Learned estimates of DFT results for materials that may not exist (not first-principles results)

Calculations on Zn0.4375Cd0.5625Se/In0.0625Al0.9375As0.5625Sb0.4375 on InP(001) with ML-HSE06+SOC (remark: this method failed a lab check) yield a barrier height for holes going from Zn0.4375Cd0.5625Se to In0.0625Al0.9375As0.5625Sb0.4375 of -0.94 eV.

With ML-r²SCAN+rVV10 with HSE06 band edges, we obtain for monolayer ZrS3 on As(01-12) (remark: this method failed a lab check) a φBn of 0.16 eV.

Calculations on rhombohedral PtCoO2(01-12) on top of cubic CaS(100), fit 2 with ML-r²SCAN+rVV10 (remark: this method failed a lab check) yield a work of separation of 0.83 J/m2.

With ML-r²SCAN and r²SCAN+rVV10, we obtain for AgBiS2 [C2/c] a static dielectric constant κ of 35.6.

With ML-r²SCAN+rVV10, we obtain for Im-3m Cs(111) on Pbcn W2C(010) (remark: this method failed a lab check) a work of separation of 1.29 J/m2.

Calculations on InY6Se4 [Cmcm, orthorhombic] with ML-r²SCAN yield a modulus of rigidity of 35.5 GPa.

With ML-r²SCAN+rVV10 with HSE06 band edges, we obtain for R-3m RbSmS2(10-11) on Fddd BaAu2P4(001) (remark: 4f levels left out) a barrier height for holes going from RbSmS2 to BaAu2P4 of -1.53 eV.

Calculations on ZrAlSr2O6 [Fm-3m, cubic] with ML-r²SCAN yield a formation enthalpy of -3.21 eV atom⁻¹.

With ML-HSE, we obtain for BiCO3F [P-62m, hexagonal] an electronic part of the relative permittivity (εel) of 3.83.

Calculations on the In0.1875Al0.125Ga0.6875P–CdSe heterointerface on a (110) GaAs0.1875P0.8125 substrate with ML-HSE06+SOC (remark: this method failed a lab check) yield a barrier height for electrons going from In0.1875Al0.125Ga0.6875P to CdSe of -1.00 eV.

Calculations on the AlGaAs (Al fraction 0.4375)–InGaAs (In fraction 0.125) heterointerface on a (001) GaAs substrate with ML-HSE06+SOC (remark: this method failed a lab check) yield a barrier height for holes going from Al0.4375Ga0.5625As to In0.125Ga0.875As of -0.31 eV.

With ML-GGA-PBEsol, we obtain for Fe6Zn2Al5LiGe5 [P-3m1, trigonal] a bulk modulus K of 138 GPa.